La₄IrTe₂Se in No. 10 by ML-r²SCAN+rVV10 → volume scaling exponent of the magnetic moment 3.16
SrIrIn6 in P4/mmm by ML-r2SCAN → volume scaling exponent of the magnetic moment 1.69
Hf₁₃Al₉Ir₈Rh in No. 189 by ML-r2SCAN → volume scaling exponent of the magnetic moment 2.05
L12 Ni₃Au by ML-r2SCAN → volume scaling exponent of the magnetic moment 1.02
CeLi in P4/mmm by ML-r2SCAN → volume scaling exponent of the magnetic moment 1.08
CoPdTm₂ in No. 26 by ML-r2SCAN (remark: 4f moments left out) → volume scaling exponent of the magnetic moment 1.90
Mn16Co2CuSi3 in P4/mmm by ML-r2SCAN → volume scaling exponent of the magnetic moment 1.07
Sr₂MnTaO₆ in No. 12 by ML-r²SCAN+U → volume scaling exponent of the magnetic moment 0.22
RaSr₁₄MnCr₇Os₇O₄₄ in No. 82 by ML-r²SCAN+U → volume scaling exponent of the magnetic moment 0.40
Nb₁₂FeNi₉Rh₂ in No. 47 by ML-r2SCAN → volume scaling exponent of the magnetic moment 3.02
Fe₃In₅ in No. 65 by ML-r2SCAN → volume scaling exponent of the magnetic moment 0.69
Mn2CN in P-6m2 by ML-r2SCAN → volume scaling exponent of the magnetic moment 2.43